Output of a DFT surrogate for possibly hypothetical materials (not calculations).

[ML-r²SCAN] a-HfO2 covered by Be3Ga (remark: a learned potential made the glass; this method failed a lab check): effective work function of the metal on the dielectric = 3.48 eV